Calculated results with some random noise added

At the approximate HSE06 level, the -1 state of mobile interstitial F in MgO in Fm-3m (rock-salt) shows a diffusion barrier (in all three dimensions) of 0.76 eV.